Calculated results with some random noise added

formula  symmetry  case  method  remark  result
o-hafnia  #29  C_O-C_O pair  approximate HSE  C_O–C_O(+4) may not be converged; a level of C_O–C_O may be missing  Eb for C_O (q = +2) + C_O (q = +2) → (C_O-C_O) (q = +4) (positive means attraction) 3.95 eV
rutile (titanium dioxide)  -  Hᵢ-Hᵢ pair  approximate HSE  sensitive to the host's soft mode  Eb for neutral pair from neutral constituents (positive means attraction) 0.26 eV
3C-silicon carbide  #216  B_C-v_Si pair  approximate HSE  B_C–v_Si(0) can rearrange into a lower defect; v_Si can rearrange into a lower defect  Eb for B_C (q = 0) + v_Si (q = 0) → (B_C-v_Si) (q = 0) (positive means attraction) 2.31 eV
sapphire (aluminum oxide)  -  Y_Al-Oᵢ pair  approximate HSE  -  Eb for neutral pair from neutral constituents (positive means attraction) 0.29 eV
wurtzite aluminum nitride  #186  Be_Al-v_N pair  approximate HSE  -  Eb for Be_Al (q = -1) + v_N (q = +1) → (Be_Al-v_N) (q = 0) (positive means attraction) 1.6 eV
rhombohedral LaAlO3  R-3c  Hf on Al's site next to a vacancy of O  approximate HSE  -  Eb for Hf_Al (q = +1) + v_O (q = +2) → (Hf_Al-v_O) (q = +3) (positive means attraction) -1.34 eV
2H-WSe2  P63/mmc  P on Se's site next to Ta on W's site  approximate HSE  -  Eb for neutral pair from neutral constituents (positive means attraction) 0.01 eV
wurtzite gallium nitride  -  Ge_Ga-Nᵢ pair  approximate HSE  -  Eb for Fermi energy at mid-gap (positive means attraction) -0.12 eV